Machine-learning estimates, not calculations

- alpha-quartz silicon dioxide, As-Na pair (As$_{\mathrm{Si}}$–Na$_{\mathrm{i}}$): ML-HSE06 (remark: shallow levels aren't counted) double donor level (2+/1+) above E$_{v}$ 2.86 eV
- InGaZnO4 in P2/m, Al on In's site next to a vacancy of In, an ordered alloy: estimated HSE06 E$_{bind}$ (isolated defects minus complex) for E$_{F}$ at the CBM 0.2 eV
- gallium(III) arsenide, P-Li pair (P$_{\mathrm{Ga}}$–Li$_{\mathrm{i}}$): estimated HSE06 E$_{bind}$ (isolated defects minus complex) for P$_{\mathrm{Ga}}$ (q = 0) + Li$_{\mathrm{i}}$ (q = +1) + 2 e⁻ → (P$_{\mathrm{Ga}}$–Li$_{\mathrm{i}}$) (q = -1) 0.44 eV
- β-silicon nitride in P6$_{3}$/m, B-C pair (B$_{\mathrm{Si}}$–C$_{\mathrm{i}}$): estimated HSE06 E$_{bind}$ (isolated defects minus complex) for neutral defects 3.76 eV
- gallium(III) phosphide, Mg-Be pair (Mg$_{\mathrm{Ga}}$–Be$_{\mathrm{i}}$): surrogate HSE06 (remark: shallow levels aren't counted) transition level (1+/1-) above E$_{v}$ 1.71 eV
- silicon, S-Cr pair (S$_{\mathrm{Si}}$–Cr$_{\mathrm{i}}$): surrogate HSE06 E$_{bind}$ (isolated defects minus complex) for E$_{F}$ at the VBM -0.11 eV
- ordered Hf$_{0.5}$Zr$_{0.5}$O$_{2}$ in Pc, Lu-W pair (Lu$_{\mathrm{Zr}}$–W$_{\mathrm{Hf}}$), an ordered alloy: surrogate HSE06 (remark: shallow levels aren't counted) transition level (4-/5-) above E$_{v}$ 5.43 eV
- cubic indium(III) oxide, Cu-F pair (Cu$_{\mathrm{In}}$–F$_{\mathrm{i}}$): surrogate HSE06 E$_{bind}$ (isolated defects minus complex) for Cu$_{\mathrm{In}}$ (q = 0) + F$_{\mathrm{i}}$ (q = 0) → (Cu$_{\mathrm{In}}$–F$_{\mathrm{i}}$) (q = 0) 0.56 eV
- gallium(III) nitride, C-Cl pair (C$_{\mathrm{N}}$–Cl$_{\mathrm{N}}$): ML-estimated HSE06 E$_{bind}$ (isolated defects minus complex) for E$_{F}$ at the CBM 0.7 eV
- 4H-silicon carbide, S-Cr pair (S$_{\mathrm{C}}$–Cr$_{\mathrm{i}}$): ML-HSE06 E$_{bind}$ (isolated defects minus complex) for S$_{\mathrm{C}}$ (q = +2) + Cr$_{\mathrm{i}}$ (q = +2) → (S$_{\mathrm{C}}$–Cr$_{\mathrm{i}}$) (q = +4) -2.01 eV
- zinc telluride, Sc-Fe pair (Sc$_{\mathrm{Zn}}$–Fe$_{\mathrm{i}}$): ML-HSE06 E$_{bind}$ (isolated defects minus complex) for Sc$_{\mathrm{Zn}}$ (q = +1) + Fe$_{\mathrm{i}}$ (q = 0) → (Sc$_{\mathrm{Zn}}$–Fe$_{\mathrm{i}}$) (q = +1) 0.22 eV
- 2H-molybdenum disulphide in P6$_{3}$/mmc, Ga dopant on a Mo site complexed with vanadium in an interstitial position: ML-estimated HSE06 E$_{bind}$ (isolated defects minus complex) for Ga$_{\mathrm{Mo}}$ (q = -2) + vanadium$_{\mathrm{i}}$ (q = +1) → (Ga$_{\mathrm{Mo}}$–vanadium$_{\mathrm{i}}$) (q = -1) 2.45 eV
- beta-gallium(III) oxide, Cu-F pair (Cu$_{\mathrm{Ga}}$–F$_{\mathrm{O}}$): ML-estimated HSE06 E$_{bind}$ (isolated defects minus complex) for Fermi level at the host's own trapped hole's level 0.16 eV
- 2H-tungsten disulphide in P6$_{3}$/mmc, Nb-Ti pair (Nb$_{\mathrm{W}}$–Ti$_{\mathrm{W}}$): surrogate HSE06 (remark: shallow levels aren't counted) double acceptor level (1-/2-) below E$_{c}$ 0.84 eV
- cubic scandia, As-Mn pair (As$_{\mathrm{Sc}}$–Mn$_{\mathrm{i}}$): ML-estimated HSE06 E$_{bind}$ (isolated defects minus complex) for As$_{\mathrm{Sc}}$ (q = -2) + Mn$_{\mathrm{i}}$ (q = 0) → (As$_{\mathrm{Sc}}$–Mn$_{\mathrm{i}}$) (q = -2) 1.45 eV
- monoclinic hafnia, Sn-H pair (Sn$_{\mathrm{Hf}}$–H$_{\mathrm{i}}$): ML-predicted HSE06 (remark: shallow levels aren't counted) transition level (1+/1-) above E$_{v}$ 3.9 eV